Q: What does ML-r2SCAN, quasi-harmonic to first order give for SbCo₇ (Fm-3m)?
A: The r²SCAN orientation-averaged coefficient of linear thermal expansion at room temperature is 13.3 ppm/K.

Q: What does ML-r2SCAN give for a (001)-oriented surface of TiTa₄N₅ (I4/m)?
A: The surface energy γ is 1.44 J/m2.

Task: estimate the ML-r2SCAN result for V8GaC4 (C2/m).
Answer: electrical resistivity at 300 K 96 μΩ·cm

Q: What does ML-r2SCAN with HSE06's shift give for amorphous Ge₂₄S₇Sb₃₆Te₃₃ (remark: a learned potential made the glass; this method failed a lab check)?
A: The estimated Eg (Tauc) is 0.38 eV.

Task: estimate the ML-r2SCAN+rVV10 result for P63/mmc Ru(10-10) on P43212 SiO2(001) (remark: this method failed a lab check).
Answer: W_sep 2.27 J/m2

Task: estimate the ML-r2SCAN result for CaMg5Ni2 (Immm).
Answer: K0 47.0 GPa

Task: estimate the ML-r2SCAN+rVV10 result for the (100) surface of Ag2SnTeSe2 (Cmc21).
Answer: surface energy γ 0.26 J/m2

Task: estimate the ML-r2SCAN result for Th₁₃O₁₄Te₁₂ (P4/nmm).
Answer: electronic dielectric constant 8.1

Task: estimate the ML-r2SCAN+rVV10 result for a stack of two Sb₂PS₂ monolayers (remark: this method failed a lab check).
Answer: work of separation W_sep 0.344 J/m2

Task: estimate the ML-r2SCAN and r2SCAN+rVV10 result for Cs₃Nd₂YTe₆ (R3m).
Answer: electronic dielectric constant 5.99

Q: What does ML-r2SCAN+rVV10 and HSE06 give for Li8CeSe6 (R-3)?
A: The ε(0) is 11.0.

Q: What does ML-r2SCAN give for Hf₆RuSb₂ (P-62m)?
A: The estimated band gap Eg is 0.00 eV.